Task: estimate the ML-r2SCAN result for ordered Ge<sub>0.125</sub>Si<sub>0.875</sub>O<sub>2</sub> [#152].
Answer: electronic permittivity 2.42

Q: What does ML-r²SCAN and r²SCAN+rVV10 give for Be<sub>3</sub>Cd<sub>2</sub>Br<sub>6</sub>Cl<sub>4</sub> [#148]?
A: The electronic permittivity is 3.10.

Task: estimate the ML-HSE06 result for SrRh<sub>2</sub>F<sub>12</sub> [#2].
Answer: electronic permittivity 2.93

Task: estimate the ML-HSE06 result for Ge<sub>3</sub>N<sub>4</sub> [#176].
Answer: electronic permittivity 4.54

Task: estimate the ML-HSE06 result for Ca<sub>3</sub>GaP<sub>3</sub> [#64].
Answer: electronic permittivity 7.68

Q: What does ML-r²SCAN and r²SCAN+rVV10 give for BaY<sub>2</sub>Se<sub>4</sub> [#62]?
A: The electronic permittivity is 6.13.

Task: estimate the ML-r2SCAN result for ordered Ba<sub>0.5</sub>Ca<sub>0.5</sub>O [#123].
Answer: electronic permittivity by r2SCAN 3.95

Q: What does ML-r2SCAN give for Y<sub>4</sub>In<sub>3</sub>Ge<sub>3</sub>N<sub>11</sub> [#14]?
A: The electronic permittivity is 6.38.

Q: What does ML-HSE06 give for CaGeS<sub>2</sub> [#26]?
A: The electronic permittivity is 9.1.

Q: What does ML-HSE06 give for Eu(ClO<sub>4</sub>)<sub>3</sub> [#176]?
A: The electronic permittivity is 2.73.

Task: estimate the ML-r²SCAN+U and HSE06 result for GaTaO4 [P2/c].
Answer: electronic permittivity 4.36

Task: estimate the ML-HSE06, on the structure from r²SCAN+rVV10 result for AgPtSbS<sub>3</sub> [#19].
Answer: electronic permittivity in HSE06 10.1

Q: What does ML-HSE06, on the structure from r²SCAN give for LiSiB [F-43m]?
A: The electronic permittivity in HSE06 is 10.2.

Q: What does ML-HSE06 give for Be(AsF<sub>6</sub>)<sub>2</sub> [#1]?
A: The electronic permittivity is 1.90.

Q: What does ML-HSE06 give for Ho<sub>2</sub>NiGeO<sub>6</sub> [#26]?
A: The electronic permittivity is 3.96.

Q: What does ML-HSE06 give for Tb<sub>3</sub>CrWO<sub>6</sub>S<sub>3</sub> [#176]?
A: The electronic permittivity is 5.98.